Estimates for ideal, clean interfaces

At the ML-predicted r2SCAN+rVV10 level, a cubic RbCl (100)/tetragonal Ba2ZnN2 (001) stack shows a work of separation of 0.31 J/m^2. At the ML-predicted r2SCAN+rVV10 level, Na(110) on Si-ended RuSi(111) (caesium chloride structure) (remark: this method has passed no lab check, and failed one on pairs that react) shows a work of separation of 1.64 J/m^2. According to ML-predicted r2SCAN+rVV10, Pm-3m SrHg(111) on Pm-3m LaSn3(100) has a work of separation of 1.47 J/m^2. At the ML-predicted r2SCAN+rVV10 level, a monoclinic Co2Al9 (001)/hexagonal Tc (10-10) stack shows a work of separation of 4.31 J/m^2. According to ML-predicted r2SCAN+rVV10, Li (110) on orthorhombic perovskite-structured LaGaO3 (100) (remark: this method failed a lab check: a work of adhesion's change between two substrates) has a work of separation of 1.89 J/m^2. At the ML-predicted r2SCAN+rVV10 level, I4/mcm Ir3Si(110) on P-62m Pd2Ge(10-10) shows a work of separation of 3.9 J/m^2. At the ML-predicted r2SCAN+rVV10 level, a cubic MgAg (100)/cubic V3Ge (110) stack shows a work of separation of 2.81 J/m^2. According to ML-predicted r2SCAN+rVV10, a rhombohedral MoB2 (01-12)/hexagonal Ta2AlC (0001) stack has a work of separation of 4.48 J/m^2. At the ML-predicted r2SCAN+rVV10 level, Pnma NiSi(011) on Fm-3m Na2O(111) (remark: this method failed a lab check: work of separation) shows a work of separation of 1.49 J/m^2. According to ML-predicted r2SCAN+rVV10, a cubic VTc (110)/tetragonal K2UO4 (001) stack (remark: this method failed a lab check: work of separation) has a work of separation of 1.03 J/m^2. At the ML-predicted r2SCAN+rVV10 level, a cubic NbN (100)/hexagonal MoP (10-10) stack shows a work of separation of 3.17 J/m^2.